Estimates, from a fitted model

For each compound: ML-estimated elastic stiffness constant C11 [gigapascals]; ML-estimated melting point [kelvin]; ML-estimated thermal conductivity λ [W/(cm K)]; ML-estimated highest phonon frequency [cm⁻¹]
Mg0.51Cr2.49O4 is 286 2414 0.083 664
Fe2.425Mn0.5Ca0.081Mg0.069Al1.9Si3O12 is 308 1700 0.0432 1008
Tl6Sn2S5 is 41.2 728 0.0052 267
Os0.75Ne0.25 is 558 2257 0.64 329
Ti7Mn is 167 1541 0.108 298
Ta3Al2(SiS4)3 (Ia-3d, cubic) is 148 1407 0.0208 585
Cs3NiBr5 is 20.1 798 0.0053 215
B4Mo is 557 2467 0.78 966
TbMn2Au2 is 134 1571 0.172 207
Mn3Tm3Ga2Sn is 137 1486 0.0218 248
CdCo3O4 is 229 1633 0.054 516
Pr0.95Nd0.05B5.87 is 463 2904 0.68 1216
GdRhO3 is 319 2019 0.0478 639
SiPdRh2 is 294 1696 0.249 341
F is 6.3 78.0 0.0233 1108
SrCa2(PO4)2 is 161 1767 0.0210 1106
SmPtSb is 176 1911 0.0259 158
Cs2.92Rb0.08CeCl6 is 31.2 1024 0.0061 237
RbSn3I7 is 23.8 611 0.00376 133
CoI3 (R-3, rhombohedral) is 29.2 576 0.0108 224
LaYbNbIO5 is 176 1937 0.0233 790
BaNi (Pm-3m, cubic) is 46.3 1004 0.0455 195
Ca2Y2Ag7 is 84 1061 0.381 186
Fe0.45Ni0.55 is 234 1616 1.06 283